# Machine-learning estimates for materials that may not exist

Ag(111) deposited on Ca-ended orthorhombic perovskite-type CaSnO3(010)
functional: ML-r²SCAN+rVV10
remark: this method failed a lab check
work of separation: 0.7 J m-2

Ir(001) on YB2(10−11) (aluminium diboride structure)
functional: ML-r²SCAN+rVV10
remark: this method failed a lab check
work of separation: 4.6 J m-2

Tl(0001) deposited on rock salt-type KCl(001)
functional: ML-r²SCAN+rVV10
remark: this method failed a lab check
work of separation: 0.2 J m-2

Os(0001) deposited on B-ended aluminium diboride-type HfB2(0001)
functional: ML-r²SCAN+rVV10
remark: this method failed a lab check
work of separation: 5.3 J m-2

Sn(100) on GeO2(0001) (quartz structure)
functional: ML-r²SCAN+rVV10
remark: this method failed a lab check
work of separation: 0.3 J m-2

Os(0001) on Ti2N(111) (anti-rutile structure)
functional: ML-r²SCAN+rVV10
remark: this method failed a lab check
work of separation: 4.3 J m-2

Ir(111) on YF3(010) (β-YF3 structure)
functional: ML-r²SCAN+rVV10
remark: this method failed a lab check
work of separation: 0.4 J m-2

Pt3Sn(111) deposited on FeSi-type CoSi(001)
functional: ML-r²SCAN+rVV10
remark: this method failed a lab check
work of separation: 3.2 J m-2

RuAl(110) deposited on rock salt-type NaF(001)
functional: ML-r²SCAN+rVV10
remark: this method failed a lab check
work of separation: 0.4 J m-2

Au(001) deposited on TiAl-ended antiperovskite-type Ti3AlC(001)
functional: ML-r²SCAN+rVV10
remark: this method failed a lab check
work of separation: 3.4 J m-2

TiAl(101) deposited on orthorhombic perovskite-type LaGaO3(010)
functional: ML-r²SCAN+rVV10
remark: this method failed a lab check
work of separation: 3.1 J m-2

Pb(111) on MgO(110) (rock salt structure)
functional: ML-r²SCAN+rVV10
remark: this method failed a lab check
work of separation: 0.9 J m-2

W(110) on RuB2(210) (ruthenium diboride structure)
functional: ML-r²SCAN+rVV10
remark: this method failed a lab check
work of separation: 4.7 J m-2

Ti(0001) deposited on ZrO2(001) (tetragonal zirconia type)
functional: ML-r²SCAN+rVV10
remark: this method failed a lab check
work of separation: 3.1 J m-2

CuZn(110) deposited on zircon-type ZrSiO4(100)
functional: ML-r²SCAN+rVV10
remark: this method failed a lab check
work of separation: 0.7 J m-2

CuAu(101) on SrHfO3(001) (orthorhombic perovskite structure)
functional: ML-r²SCAN+rVV10
remark: this method failed a lab check
work of separation: 1.1 J m-2

Re(0001) deposited on rock salt-type TiC(001)
functional: ML-r²SCAN+rVV10
remark: this method failed a lab check
work of separation: 3.8 J m-2

Ir(111) deposited on ζ-Fe2N-type Mo2C(101)
functional: ML-r²SCAN+rVV10
remark: this method failed a lab check
work of separation: 4.5 J m-2

AgMg(110) deposited on C-ended tungsten carbide-type MoC(0001)
functional: ML-r²SCAN+rVV10
remark: this method failed a lab check
work of separation: 3.8 J m-2

Y(0001) deposited on C(111) (diamond type)
functional: ML-r²SCAN+rVV10
remark: this method failed a lab check
work of separation: 2.6 J m-2

Ta(110) deposited on CrB-type TaB(101)
functional: ML-r²SCAN+rVV10
remark: this method failed a lab check
work of separation: 4.9 J m-2

Pt3Sn(111) deposited on Ta-ended TaN(0001) (tungsten carbide type)
functional: ML-r²SCAN+rVV10
remark: this method failed a lab check
work of separation: 5.2 J m-2

Nb(110) deposited on calcite-type CaCO3(10−14)
functional: ML-r²SCAN+rVV10
remark: this method failed a lab check
work of separation: 0.9 J m-2

Ca(111) deposited on thortveitite-type Sc2Si2O7(110)
functional: ML-r²SCAN+rVV10
remark: this method failed a lab check
work of separation: 1.1 J m-2

Cu3Au(111) on NbC(110) (rock salt structure)
functional: ML-r²SCAN+rVV10
remark: this method failed a lab check
work of separation: 3.2 J m-2

K(110) deposited on litharge-type SnO(001)
functional: ML-r²SCAN+rVV10
remark: this method failed a lab check
work of separation: 0.2 J m-2

Ni(001) deposited on olivine-type BeAl2O4(101)
functional: ML-r²SCAN+rVV10
remark: this method failed a lab check
work of separation: 1.7 J m-2

Ag(111) deposited on B-ended aluminium diboride-type TiB2(0001)
functional: ML-r²SCAN+rVV10
remark: this method failed a lab check
work of separation: 2.8 J m-2

Cu(111) on Si3N4(0001) (β-silicon nitride structure)
functional: ML-r²SCAN+rVV10
remark: this method failed a lab check
work of separation: 1.7 J m-2

Li(110) deposited on rutile-type MgF2(101)
functional: ML-r²SCAN+rVV10
remark: this method failed a lab check
work of separation: 0.7 J m-2

Ti(0001) deposited on B-type pentoxide-type Nb2O5(111)
functional: ML-r²SCAN+rVV10
remark: this method failed a lab check
work of separation: 3.9 J m-2

Mo(110) deposited on molybdenum disilicide-type MoSi2(001)
functional: ML-r²SCAN+rVV10
remark: this method failed a lab check
work of separation: 4.7 J m-2